Surrogate-model predictions for real and hypothetical materials

At the ML-r²SCAN+rVV10 level, h-BN monolayer in contact with AuIn2 (111) shows a Wad (unrelaxed) of 0.28 J/m^2. At the ML-r²SCAN level, thallium zirconium oxide (Tl2ZrO3) (Cmcm) shows a predicted VBM–CBM gap of 2.24 eV. According to ML-r²SCAN, Zr2TiP2PbO12 (P-1) (at 300 K) has a lattice thermal conductivity κl in the absence of isotopic disorder of 1.68 W m⁻¹ K⁻¹. According to ML-HSE06 + SOC, In0.5Ga0.5As0.75P0.25/GaAs0.5Sb0.5 on InP(110) (remark: this method failed a lab check) has a VBO (In0.5Ga0.5As0.75P0.25 relative to GaAs0.5Sb0.5) of -0.45 eV. At the ML-r²SCAN+rVV10 level, the Na-La-Ni compound Na2La6Ni (Fm-3m) shows an enthalpy of formation of 0.03 eV per atom. According to ML-r²SCAN, ruthenium carbide (RuC) (P6_3/mmc) has a shear modulus μ of 171 GPa. At the ML-r²SCAN level, the LaB6/InAlAs2 (110) metal-semiconductor junction shows a specific interfacial energy of 1.23 J/m^2. At the ML-r²SCAN+rVV10 with HSE06 band edges level, P63mc AlN(11-20) on R-3m B(10-11) shows a VBO (AlN relative to B) of -2.98 eV. According to ML-r²SCAN+rVV10, amorphous Bi55Ti27La18 oxide (remark: a learned potential made the glass) has an E-modulus of 61 GPa. According to an ML model of a dielectric-dependent hybrid + SOC, Pb0.5Ca0.5HfO3/Ba0.5Pb0.5TiO3 on PbSnO3(001) (remark: this method failed a lab check) has a VBO (Pb0.5Ca0.5HfO3 relative to Ba0.5Pb0.5TiO3) of 0.16 eV. According to ML-r²SCAN, the Zn-Mg compound ZnMg (Pmmn) has a Drude plasma frequency of 7.52 eV. According to ML-r²SCAN, amorphous Ga0.29Ge0.11Te0.6 (remark: a learned potential made the glass) has an ε(0) of 17.8. According to ML-HSE06 + SOC, the AlP/Al0.5625Ga0.4375As heterojunction grown on Ge(110) (remark: this method failed a lab check) has a VBO (AlP relative to Al0.5625Ga0.4375As) of -0.63 eV. At the ML-r²SCAN with HSE06's shift level, amorphous Si0.42Sb0.11Se0.47 (remark: a learned potential made the glass; this method failed a lab check) shows a predicted Tauc band gap of 1.59 eV. According to ML-r²SCAN, manganese zinc phosphide (Mn6ZnP4) (P-6m2) has a predicted VBM–CBM gap of 0.00 eV. According to ML-r²SCAN, rubidium sodium aluminum telluride (RbNaAl2Te4) (P4/mcc) has a shear modulus μ of 11.9 GPa.